# Estimates from a network trained on simulations for possibly hypothetical materials (not calculations)

When W/Si-doped ZnO glass (15 cation % W and 5 cation % Si) is calculated with ML-r2SCAN+rVV10 (remark: a learned potential made the glass), the E is 76 GPa.